Estimated by a model fitted to DFT

## ferroelectric orthorhombic hafnium(IV) oxide, Y_{Hf}–V_{Hf} pair
ML-estimated HSE06 results
binding energy (neutral defects, positive = bound): 0.88 eV

## θ-aluminum(III) oxide (space group C2/m), Be_{Al}–C_{Al} pair
estimated HSE06 results
binding energy (E_F = E_v + E_g/2, positive = bound): 0.78 eV

## hexagonal La2O3 (space group P-3m1), Se on O's site next to interstitial Mn
ML-predicted HSE06 results
remark: shallow levels aren't counted
ε(5+/4+) − E_v: 1.29 eV

## zirconium(IV) silicate (space group I41/amd), diffusion of interstitial C, zircon-type, 4+ charge state
ML-estimated HSE06 results
migration barrier: 1.92 eV

## B4 ZnO, complex of B at the Zn position and Cu at the Zn position
ML-HSE06 results
binding energy (B_{Zn}⁺ + Cu_{Zn}⁰ -> (B_{Zn}–Cu_{Zn})⁺, positive = bound): 0.23 eV

## disilicon dinitride oxide (space group Cmc21), diffusion of interstitial Nb, orthorhombic, 1+ charge state
ML-estimated HSE06 results
migration barrier: 0.69 eV

## metallic silver, vacancy-assisted diffusion of substitutional Sn on Ag sites
estimated r2SCAN results
migration barrier: 0.63 eV

## α-quartz SiO2 (space group P3221), Nb on Si's site next to Zr on Si's site
ML-predicted HSE06 results
binding energy (Nb_{Si}⁺ + Zr_{Si}⁰ -> (Nb_{Si}–Zr_{Si})⁺, positive = bound): 0.13 eV